crystal	functional	result
hexagonal C(0001) grown on V₂AlC(0001)	ML-r2SCAN+rVV10	contact potential difference Φ(C) − Φ(V₂AlC) -0.65 eV
Rh(100) grown on TaGe₂(101̄0), fit 4	ML-r2SCAN+rVV10	contact potential difference Φ(Rh) − Φ(TaGe₂) 1.09 eV
TaC(100) grown on MnAl(001)	ML-r2SCAN+rVV10	contact potential difference Φ(TaC) − Φ(MnAl) -0.23 eV
HoTl(100) grown on Pd(100)	ML-r2SCAN+rVV10	contact potential difference Φ(HoTl) − Φ(Pd) -1.75 eV
Ca(111) grown on WC(112̄0)	ML-r2SCAN+rVV10	contact potential difference Φ(Ca) − Φ(WC) -1.63 eV
TiAl₃(112) grown on TaIr₃(100)	ML-r2SCAN+rVV10	contact potential difference Φ(TiAl₃) − Φ(TaIr₃) -0.86 eV
ZrS(001) grown on Ni₃Si(100)	ML-r2SCAN+rVV10	contact potential difference Φ(ZrS) − Φ(Ni₃Si) -1.72 eV
In(101) grown on Zr₃Al₃N₅(0001) [P6₃/mmc]	ML-r2SCAN+rVV10	contact potential difference Φ(In) − Φ(Zr₃Al₃N₅) 0.44 eV
Co₂MnAl(110) grown on Mo₂N(001)	ML-r2SCAN+rVV10	contact potential difference Φ(Co₂MnAl) − Φ(Mo₂N) 1.05 eV
TiO(201̄) grown on WC(101̄0)	ML-r2SCAN+rVV10	contact potential difference Φ(TiO) − Φ(WC) -2.67 eV
Sc₂C(0001) grown on Co₂Si(001)	ML-r2SCAN+rVV10	contact potential difference Φ(Sc₂C) − Φ(Co₂Si) -0.58 eV
Rh₂P(111) grown on WC(101̄1), fit 4	ML-r2SCAN+rVV10	contact potential difference Φ(Rh₂P) − Φ(WC) 0.44 eV
Y₅Si₃(0001) grown on MnIr(110)	ML-r2SCAN+rVV10	contact potential difference Φ(Y₅Si₃) − Φ(MnIr) -1.70 eV
NbSb₂(201̄) grown on NbGa₃(112)	ML-r2SCAN+rVV10	contact potential difference Φ(NbSb₂) − Φ(NbGa₃) 0.49 eV
P63mc MoN(11-20) on Cmcm V2B3(111)	ML-r2SCAN+rVV10	contact potential difference Φ(MoN) − Φ(V₂B₃) -0.69 eV
Pa(101) grown on Cu(111), fit 3	ML-r2SCAN+rVV10	contact potential difference Φ(Pa) − Φ(Cu) -1.34 eV